Source of all values: a machine-learned model estimating the named method's output, not calculations or measurements. Some random noise has been added.

Q: What is the estimated HSE E_bind (> 0 is attractive) for neutral defects for the C_N–Ba_B pair in c-BN? A: about 1.0 eV.
The entry for the Re(0001)/wurtzite-type AlN(11-20) junction incorporating 12.5 chlorine atoms per square nanometre (remark: not checked against measurements) records the estimated r²SCAN interfacial work of separation (both surfaces relaxed, impurity retained by the one that binds it more strongly) as 0.53 J/m^2.
For the Pt(111)/fluorite-type SrF<sub>2</sub>(110) interface after the addition of sulfur at a coverage of 2/3 ML (remark: not checked against measurements), the relaxed separation work at the estimated r²SCAN level of theory is 0.24 J/m^2.
Property: relaxed film-substrate work of separation; system: ZrO<sub>2</sub>(100) (polar orthorhombic hafnia type) covered first with boron at a coverage of 0.54 ML and then with Rh(001) (remark: this method failed a lab check: a work of adhesion's change between two substrates); estimated r2SCAN+rVV10 value: 1.6 J/m^2.
Within estimated r²SCAN, the relaxed work of separation (cost per unit area of detaching the film, with the impurity on the more favourable face) for an interface holding 3.0e14 boron atoms per square centimetre between Ni(111) and Hf-terminated orthorhombic perovskite-type SrHfO<sub>3</sub>(010) (remark: not checked against measurements) comes to 1.7 J/m^2.
With the estimated r²SCAN functional, the dopant segregation energy (best interface site relative to the semiconductor interior, negative if the interface is preferred) for an interface between LaGe (relaxed from COD 7222537) and Si(100) containing indium on the Si sublattice (remark: an idealized interface) works out to -1.4 eV.
Using estimated r2SCAN+rVV10, we find that the relaxed adhesion energy (work per area to split the interface, minimized over which surface keeps the impurity) for Cr(110)/N-terminated TaN(11-21) (ε-TaN type) with fluorine at a dose of 1.0e15 cm^-2 between film and substrate (remark: this method has passed no lab check, and failed one on pairs that react) is 1.11 J/m^2.
For the complex formed when one zinc atom in an interstitial position joins a vacancy decorated with two Ge on adjacent substitutional sites in Si-I, we find the estimated HSE interstitial binding energy (relative to the existing neutral cluster and a distant neutral interstitial, positive if bound) to be 5.3 eV.
This section concerns an interstitial sodium atom attached to the Bi2V complex in diamond-cubic Ge (#227), whose neutral-interstitial binding energy in estimated HSE is 0.7 eV.
Entry for the Pt(111)/fluorite-type SrF<sub>2</sub>(110) stack with titanium impurities at 1.3e15 cm⁻² between the layers (remark: this method failed a lab check: a work of adhesion's change between two substrates): estimated r2SCAN+rVV10 relaxed work of separation (impurity left on the energetically preferred surface) = about 1.3 J/m^2.
Going by estimated HSE, the pairing energy for neutral pair from neutral constituents (positive = bound) for the tantalum-tin pair (TaCu–SnCu) in cuprite Cu₂O should be 1.3 eV.
With estimated r2SCAN+rVV10, the relaxed adhesion energy (work per area to split the interface, minimized over which surface keeps the impurity) for rock salt-type HfN(110) covered first with an amount of silicon equivalent to 0.67 ML and then with W(110) (remark: this method has passed no lab check, and failed one on pairs that react) is 3.28 J/m^2.
The entry for a niobium dopant on a magnesium site next to a selenium dopant on an oxygen site in rock-salt MgO records the estimated HSE E<sub>b</sub> for neutral pair from neutral constituents (positive means attraction) as about 0.4 eV.
The entry for the (P_Ge–Sr_Ge) defect complex in diamond-cubic germanium (Fd-3m, #227) records the estimated HSE pairing energy for neutral defects (positive means attraction) as 2.05 eV.
